Estimates from a network trained on simulations for possibly hypothetical materials

[ML-r2SCAN meta-GGA] Na2PbPuS4 (P2/m, #10): conduction-band effective mass = 9.5 m_e
[ML-r2SCAN+rVV10 with HSE06 band edges] film of ZrSi2(010) [Cmcm] on FeP2(001) [Pnnm] (remark: this method failed a lab check): n-type barrier height = 0.73 eV
[ML-r2SCAN meta-GGA] Rb4ErZn3RuRhO10 (R-3c, #167) (remark: 4f levels left out): predicted bandgap = 0.50 eV
[ML-r2SCAN meta-GGA] amorphous aluminum tellurium oxide (Al0.54Te0.46O1.73) (remark: a learned potential made the glass): dielectric constant κ (static) = 12.2